Please note that all values here are machine-learned estimates of the indicated method's results, not actual calculations or measurements. Some random noise has been added.

Density functional theory with ML-estimated HSE06 puts the trapping energy (energy released when the neutral cluster binds one more neutral interstitial) for the complex formed when an extra Mo atom between lattice sites joins a monovacancy with one Sn substituted in its first shell in Si (Fd-3m) at 2.4 eV.
Next is a pair of adjacent defects in SiGe (F-43m) comprising an extra C atom between lattice sites and the Br-on-Si substitution (remark: all defects neutral), where ML-estimated HSE06 puts the defect-pair binding energy at about 1.4 eV.
Method: ML-estimated HSE06; property: total neutral-cluster binding energy; structure: a vacant site bordered by one Ge and three Se in substitutional positions in Si; value: 8.4 eV.
The pair binding energy (energy of the isolated neutral defects minus that of the neutral pair) obtained with ML-estimated HSE06 for the nearest-neighbour pair of In on a host lattice site and an interstitial Al atom in silicon is 1.9 eV.
